All results below come from a machine-learned surrogate that estimates what the named method would give; none is a calculation or measurement. Some random noise has been added.

In ML-estimated r2SCAN, the interface segregation energy (referenced to the dopant inside the semiconductor, negative if the best interface site attracts it) associated with the Nb_i defect at the buried interface of PdGa-covered Si(111) (remark: an idealized interface) is about -1.7 eV.
Turning to a defect pair of an In atom occupying an Al lattice site and a La vacancy (InAl–VLa) in rhombohedral LAO, the ML-estimated HSE06 complex binding energy (neutral pair from neutral constituents, > 0 is attractive) amounts to 0.1 eV.
Result for N-terminated Ti3AlN(001) coated with Al(111), with O impurities at 3.0e14 cm⁻² at the boundary (remark: this method has passed no lab check, and failed one on pairs that react), ML-estimated r2SCAN+rVV10 level, impurity-modified work of separation: about 1.4 J m⁻².
Going by ML-estimated r2SCAN, the interface segregation energy for a substitutional Al atom located at the Si(110)/EuSi2 boundary (remark: an idealized interface) should be -1.2 eV.
For a system consisting of an interstitial Mn atom where Hf5Ge3 meets Si(001) (remark: an idealized interface), the ML-estimated r2SCAN bulk-to-interface segregation energy is -2.8 eV.
The table lists the ML-estimated r2SCAN+rVV10 separation energy per unit area (after relaxation, impurity kept on the side that minimizes the energy) for Na(110) on TaB(111) with 6.6 atoms/nm² of Si trapped beneath the film (remark: this method has passed no lab check, and failed one on pairs that react) as 1.1 J m⁻².
Going by ML-estimated r2SCAN+rVV10, the separation energy per unit area (after relaxation, impurity kept on the side that minimizes the energy) for Ce(111)/ZrC(001) with an amount of Cl equivalent to 1.25 ML between film and substrate (remark: this method has passed no lab check, and failed one on pairs that react) should be about 0.8 J m⁻².
ML-estimated HSE06 E_bind (neutral pair from neutral constituents, > 0 is attractive) for Cu at the Ce position paired with Y at the Ce position in ceria (CeO2): 0.14 eV.
Estimated binding energy for neutral defects (energy cost of separating the pair) for the vacancy–Sc complex (V_Te–Sc_Zn) in ZnTe (zinc telluride) (ML-estimated HSE06): 0.1 eV.
Based on ML-estimated r2SCAN, the segregation energy for substitutional Ga placed at the a-HfSiO4-on-Si(001) interface (remark: an idealized interface; a learned potential made the glass) is estimated at 0.0 eV.
